# Properties predicted by machine learning (not simulated directly)

Ru3In7 (space group Im-3m), (111) surface | ML-DFT (r2SCAN) | NH₃ adsorption energy (r2SCAN): -0.88 eV
a-Si$_{0.96}$Al$_{0.04}$O$_{0.91}$N$_{0.71}$ | ML-r2SCAN+rVV10 (remark: a learned potential made the glass) | formation energy: -2.02 eV/atom
Ti₂Nb₂CuO₈ (space group No. 5) | ML-hybrid DFT (HSE06) | predicted band gap: 0.92 eV
Co(0001) on IrO2(101) (rutile structure) | ML-r2SCAN+rVV10 (remark: this method failed a lab check) | interface separation energy: 3.14 J/m^2
NbAs(001) [I4₁md]/SrGd₂O₄(001) [Pnma] interface | ML-r2SCAN+rVV10 (remark: this method failed a lab check) | work of separation per unit area: 1.91 J/m^2
YC₂/ZnSe(001) metal-semiconductor junction | ML-DFT (r2SCAN) | interface energy per unit area: -0.95 J/m^2
amorphous TmTaO4 on monolayer MoSe2 | ML-r2SCAN with hybrid band edges (remark: a learned potential made the glass; this method failed a lab check; 4f levels left out) | barrier height for electrons going from MoSe₂ to TmTaO₄: 1.68 eV
SiO₂/HfO₂ (amorphous, oxide dipole layer with Sr/Zr = 75/25) | ML-DFT (r2SCAN) (remark: a learned potential made the glass; this method failed a lab check; the HfO2 is largely crystalline) | Vt shift: -0.946 V
Zn₃Co₄Mn (space group No. 47) | ML-DFT (r2SCAN) | bulk modulus B: 150 GPa
VPd₂/AlGaSb₂(110) metal-semiconductor junction | ML-DFT (r2SCAN) | interface energy per unit area: -0.18 J/m^2
NiTe₅ (space group No. 65) | ML-r2SCAN+rVV10 | bulk modulus B: 46.9 GPa
C14H26MgO20S2 (space group P-1) | ML-hybrid DFT (HSE06) | high-frequency relative permittivity: 2.61